Formula  Space group  Theory  Elastic anisotropy index Aᵁ
Zr2In2CuPdPb2  Cmcm, no. 63  ML-r2SCAN  0.47